Surrogate-model predictions

compound & symmetry & case & method & remark & result \\
\hline
anatase TiO2 & - & silicon replacing a titanium atom next to yttrium substituting for titanium & ML-estimated HSE06 & shallow levels aren't counted & (+1/0) level measured from the valence band maximum 1.02 eV \\
2H-MoS2 & P63/mmc & Be on Mo's site next to Nb on Mo's site & ML-predicted HSE06 & shallow levels aren't counted & -2/-3 thermodynamic level (from VBM) 1.12 eV \\
monoclinic Ga2O3 & - & Cu on Ga's site next to Hf on Ga's site & ML-estimated HSE06 & shallow levels aren't counted & +2/+1 ionization level above the VBM 0.24 eV \\
hexagonal La2O3 & - & substitutional arsenic on the oxygen sublattice paired with carbon substituting for lanthanum & estimated HSE06 & shallow levels aren't counted & +8/+6 level, VBM-referenced 0.76 eV \\
corundum (aluminum oxide) & - & Sc substituting for Al next to a vanadium interstitial & estimated hybrid DFT (HSE06) & shallow levels aren't counted & transition level above valence band (+3/+2) 2.22 eV \\
hafnon, HfSiO4 & - & one C atom in place of a host Hf atom paired with C substituting for Hf at nearest-neighbour distance & ML-predicted HSE06 & shallow levels aren't counted & energy of the +2/+1 transition above the valence band top 0.74 eV \\
wurtzite GaN & - & nearest-neighbour configuration of Mn substituting for Ga and one Ba atom in place of a host Ga atom & ML-estimated HSE06 & shallow levels aren't counted & position of the +1/0 level above the VBM 0.89 eV \\
4H-SiC & - & Te at a C site next to a vacancy on the Si site & ML-predicted HSE06 & shallow levels aren't counted & location of ε(-1/-2) above the valence band edge 2.64 eV \\